Estimates, from a fitted model

Using MnAlPt₃? Its ML-estimated energy of formation is -0.75 eV/atom.

Using Dy0.97Ce0.03? Its ML-estimated C11 is 64 GPa.

Using EuLuCuS₃? Its ML-estimated bandgap is 1.84 eV.

Using Cs₂Si(PSe₃)₂? Its ML-estimated bandgap is 2.23 eV.

Using Rb₃PrI₆ (Fm3̄m)? Its ML-estimated T_m is 1000 K.

Using BaLi2Mn2N2 (space group I41/amd)? Its ML-estimated resistivity ρ is 240 μΩ cm.

Using NbAl? Its ML-estimated T_m is 1800 K.

Using F₃LiSr? Its ML-estimated elastic constant C44 is 57 GPa.